ML-DD-r2SCANH with spin-orbit coupling gives NbAsO₄ in P2₁ an estimated energy gap of 4.57 eV.
ML-HSE06 predicts that Cd3PCl3 in P21/m has an estimated energy gap of 2.51 eV.
ML-GW (G0W0@r2SCAN) predicts that Al(NH₃)F₃ in Aem2 has an estimated energy gap of 10.97 eV.
ML-DD-r2SCANH gives Al₂Si₄O₁₁ in P1̄ an estimated energy gap of 8.67 eV.
ML-HSE06 gives C₁₄H₁₄Ni in Cc an estimated energy gap of 3.11 eV.
ML-G0W0 with spin-orbit coupling gives Ag₂ZnSiTe₂Se₂ in C2 an estimated energy gap of 1.47 eV.
ML-HSE06 gives SmCdB₅O₁₀ in P2₁/c (remark: 4f levels left out) an estimated energy gap of 6.41 eV.
ML-HSE06 predicts that the lithium iron bromide LiFeBr₄ in Pm has an estimated energy gap of 2.78 eV.
ML-HSE06 predicts that the magnesium manganese niobium nitride Mg₃MnNb₄N₁₀ in P1 has an estimated energy gap of 1.36 eV.
ML-HSE06 gives the barium praseodymium cadmium oxide BaPrCd₂O₅ in P4mm (remark: 4f levels left out) an estimated energy gap of 0.00 eV.
ML-HSE06 predicts that Li₂(H₂O₂)(PF₆)₂ in P1̄ has an estimated energy gap of 7.76 eV.
ML-HSE06 gives La₂Li₂(CN₂)N₂ in Pnma an estimated energy gap of 2.63 eV.
ML-HSE06 predicts that B₁₈H₃₆N₈O₈S₂ in P1̄ has an estimated energy gap of 5.52 eV.
ML-HSE06 gives CsBI4 in Pnma an estimated energy gap of 3.89 eV.
ML-HSE06 predicts that the rhenium carbide Re₃C₂ in R3̄m has an estimated energy gap of 0.00 eV.
ML-HSEsol predicts that Mg2Ga2Ag2Te3Se3 in Cc has an estimated energy gap of 1.75 eV.